These calculated values have been blurred a little, so none is exact

{"formula": "BN", "sg": "F-43m, #216", "case": "C-for-B substitution neighboring a N monovacancy", "xc": "approximate HSE06", "remark": "C_B–v_N can rearrange into a lower defect; at or just beyond a band edge in HSE06", "(2+/3+) defect level above the top of the valence band [eV]": -0.52}